Estimated by a model fitted to DFT

| Formula | Symmetry | Case | Functional | Result |
|---|---|---|---|---|
| ferroelectric orthorhombic HfO2 | - | complex of H in an interstitial position and F in an interstitial position | ML-estimated hybrid DFT (HSE06) | pair binding energy for neutral pair from neutral constituents (> 0 is attractive) 4.78 eV |
| monoclinic ZrO2 | P21/c, no. 14 | complex of S at the O position and Ge at the Zr position | estimated hybrid DFT (HSE06) | pair binding energy for Fermi level at the host's own trapped hole's level (> 0 is attractive) 1.12 eV |
| alpha-Al2O3 | R-3c | Cl on O's site next to Li on Al's site | ML-predicted hybrid DFT (HSE06) | pair binding energy for E_F at midgap (> 0 is attractive) 1.76 eV |
| diamond cubic Si | - | complex of vanadium in an interstitial position and a Bi substitutional | estimated hybrid DFT (HSE06) | pair binding energy for (Bi_Si-vanadium_i)⁺ from Bi_Si⁺ + vanadium_i⁰ (> 0 is attractive) 0.25 eV |